# Machine-learning estimates for materials that may not exist (not simulated directly)

With ML-r2SCAN+U+rVV10, we obtain for CsYVBr₆ (space group No. 149) an electron effective mass m* of 7.1 mₑ. Calculations on Nb₃Ir/amorphous SiO₂ with ML-r2SCAN (remark: a learned potential made the glass; this method failed a lab check) yield an effective work function of 3.98 eV. With ML-HSE06+SOC, we obtain for the Al₀.₈₇₅Ga₀.₁₂₅As₀.₆₂₅Sb₀.₃₇₅–In₀.₁₈₇₅Al₀.₈₁₂₅As₀.₈₁₂₅Sb₀.₁₈₇₅ heterointerface, strained to GaAs (110) (remark: this method failed a lab check) a conduction band step from the first layer to the second layer of 0.00 eV. With ML-r2SCAN+rVV10, we obtain for P63/mmc BaAgSb(10-12) on R3c Ag3AsSe3(11-20) (remark: this method failed a lab check) a work of separation per unit area of 1.08 J/m^2. Calculations on ZnGa₂HfS₆ (space group No. 164) with ML-r2SCAN+rVV10 yield a rigidity modulus of 22.2 GPa. With ML-r2SCAN, we obtain for Rb₂ZnSnSb₆O₁₃ (space group No. 14) an effective mass of a hole (m*h) of 4.6 mₑ. With ML-HSE06, we obtain for La₂CuNiO₅ (space group No. 15) an ε_inf of 4.82. Calculations on NaTiF₅ (space group No. 15) with ML-HSE06 yield a predicted band-gap energy of 6.32 eV.